Learned estimates of DFT results for possibly hypothetical materials (not simulated directly)

We ran ML-DFT (r2SCAN) on Ba3Rh2Sn4 (space group C2/m) and found that its ε2^inter(0.75 eV) is 27.
We ran ML-DFT (r2SCAN) on Cu₂Y₂Te₅ (space group #55) and found that its Poisson ratio is 0.30.
When TaTeI3 (space group C2) (at 300 K) is calculated with ML-r²SCAN+rVV10, the heat-capacity-weighted anharmonic linewidth-to-frequency ratio in percent is 2.0.
When Pt₄Ag₄Ca₃ (space group #71) is calculated with ML-DFT (r2SCAN), the reflectivity (633 nm) is 52 %.